Surrogate-model predictions

1. Na2O(110)/Pt(111) interface: ML-r2SCAN+rVV10 (remark: this method failed a lab check: a work of adhesion's change between two substrates) ideal work of separation 1.3 J m⁻²
2. I4/mmm La2O2Te(101)/I4_1/amd Mg2NF(101): ML-r2SCAN+rVV10 ideal work of separation 0.92 J m⁻²
3. P4_2/mnm ZnF2(101)/Pnma NdRhO3(011): ML-r2SCAN+rVV10 ideal work of separation 1.62 J m⁻²
4. P6_3/mmc Zr2InN(0001)/P6_3/mmc BaAgP(11-20): ML-r2SCAN+rVV10 (remark: this method failed a lab check: work of separation) ideal work of separation 2.43 J m⁻²
5. P63/mmc BaAgSb(0001) on R-3m Ba3V2O8(0001): ML-r2SCAN+rVV10 ideal work of separation 0.74 J m⁻²
6. I-42d AgInSe2(110)/Fm-3m Li2Se(110): ML-r2SCAN+rVV10 ideal work of separation 0.89 J m⁻²
7. P6_3/mmc CaIn2P2(0001)/P2_1/c BaO2H2(001): ML-r2SCAN+rVV10 ideal work of separation 1.04 J m⁻²
8. I4/mmm TiH2(112)/P6_3mc GaN(11-20): ML-r2SCAN+rVV10 (remark: this method failed a lab check: work of separation) ideal work of separation 1.99 J m⁻²
9. diamond-type C(110)/Na(110) interface: ML-r2SCAN+rVV10 (remark: this method failed its lab check) ideal work of separation 1.56 J m⁻²
10. Fm-3m Pt(100) on P-3m1 Ta2C(01-11): ML-r2SCAN+rVV10 ideal work of separation 5.18 J m⁻²
11. P6_3/mmc Pt2B(0001)/P-3m1 CaMg2Sb2(0001): ML-r2SCAN+rVV10 (remark: this method failed a lab check: work of separation) ideal work of separation 2.21 J m⁻²
12. I41/amd Sn(100) on I41/a CaWO4(101): ML-r2SCAN+rVV10 (remark: this method failed a lab check: work of separation) ideal work of separation 0.42 J m⁻²
13. Cmcm YGe3(001) on P63/m Ba4Ta2O9(0001): ML-r2SCAN+rVV10 (remark: this method failed a lab check: work of separation) ideal work of separation 0.73 J m⁻²
14. Fm-3m ScS(100)/P6/mmm ThNi2(10-11): ML-r2SCAN+rVV10 ideal work of separation 1.44 J m⁻²
15. Fm-3m ScS(100) on P2/c MgWO4(110): ML-r2SCAN+rVV10 (remark: this method failed a lab check: work of separation) ideal work of separation 1.05 J m⁻²
16. I4_1md NbAs(101)/Immm Sr2PdO3(001): ML-r2SCAN+rVV10 (remark: this method failed a lab check: work of separation) ideal work of separation 0.78 J m⁻²
17. P6_3/mmc Mg(0001)/R-3m RbDyO2(10-14): ML-r2SCAN+rVV10 (remark: this method failed a lab check: work of separation) ideal work of separation 0.67 J m⁻²
18. Fm-3m SrO(100) on C2/m ZnV2O6(10-1): ML-r2SCAN+rVV10 ideal work of separation 0.64 J m⁻²
19. Pm-3n Mo3Si(100)/Pm-3m Ca3PN(100): ML-r2SCAN+rVV10 (remark: this method failed a lab check: work of separation) ideal work of separation 2.58 J m⁻²
20. P6_3/mmc Nd(0001)/Fm-3m Li2Te(111): ML-r2SCAN+rVV10 (remark: this method failed a lab check: work of separation) ideal work of separation 0.73 J m⁻²
21. P4/nmm Ta2Se(001)/Pbcm PbO(100): ML-r2SCAN+rVV10 (remark: this method failed a lab check: work of separation) ideal work of separation 0.34 J m⁻²
22. Pm-3n Nb3Pt(100)/Fm-3m Ag(111): ML-r2SCAN+rVV10 ideal work of separation 2.84 J m⁻²
23. Pnma PtSi(101)/Cc Cu2SiSe3(010): ML-r2SCAN+rVV10 (remark: this method failed a lab check: work of separation) ideal work of separation 1.37 J m⁻²
24. P63/mcm Mn5Ge3(10-10) on Fd-3m Bi2Ru2O7(110): ML-r2SCAN+rVV10 ideal work of separation 2.66 J m⁻²
25. Imm2 Cu2SnTe3(010)/Cmcm ZrSi2(001): ML-r2SCAN+rVV10 ideal work of separation 1.1 J m⁻²
26. P6_3/mmc WSe2(0001)/P6_3/mmc Li3As(10-10): ML-r2SCAN+rVV10 ideal work of separation 0.36 J m⁻²
27. P4_2/nmc Nb4O5(100)/Pm-3m SmRh(110): ML-r2SCAN+rVV10 ideal work of separation 3.47 J m⁻²
28. Pbcn Mo2C(101)/P4/n SrBr2(100): ML-r2SCAN+rVV10 (remark: this method failed a lab check: work of separation) ideal work of separation 1.09 J m⁻²
29. P6_3/mmc WB2(0001)/R-3c Ga2O3(10-11): ML-r2SCAN+rVV10 (remark: this method failed a lab check: work of separation) ideal work of separation 3.54 J m⁻²
30. Cmcm NbB(010)/Pm-3m NbO(100): ML-r2SCAN+rVV10 ideal work of separation 4.12 J m⁻²
31. Pnma PdGe(011)/Pnma PdSi(011): ML-r2SCAN+rVV10 ideal work of separation 2.65 J m⁻²
32. Fm-3m Pb(100)/Fm-3m Fe3Al(110): ML-r2SCAN+rVV10 ideal work of separation 1.8 J m⁻²